Estimates, from a fitted model

Columns: ML-estimated lattice constant a [Å]; ML-estimated highest zone-center phonon frequency [wavenumbers]; ML-estimated volume per atom [Å³]; ML-estimated Debye temperature [K]
CuCr1.8Ti0.2Se4 (Fd-3m): 10.7, 302, 19.84, 244
Te2Pd6Ge3 (P-62m): 7.2, 221, 17.48, 201
Tb2Al6AgC4 (R-3m): 3.53, 656, 14.45, 517
LiSrPO4 (P-42_1m): 6.11, 1113, 12.45, 487
Si2TbTe2 (I4/mmm): 4.40, 456, 26.0, 220
PrPt0.92Ni0.08Mg (P-62m): 7.9, 242, 22.4, 203
W0.9Mo0.1N0.98 (Fm-3m): 3.68, 571, 10.15, 468
CaSiNiH (P4/nmm): 3.92, 924, 15.15, 427